Machine-learning estimates, not calculations

With ML-predicted r²SCAN+rVV10, we obtain for Ti3Ge(110) deposited on CuPN2(110) (remark: this method failed a lab check: work of separation) a work of separation W_sep of 3.1 J/m2. Calculations on P63/mmc PtSb(10-10) on P63/mmc SrCuAs(0001) with ML-predicted r²SCAN+rVV10 (remark: this method failed a lab check: work of separation) yield a work of separation W_sep of 1.1 J/m2.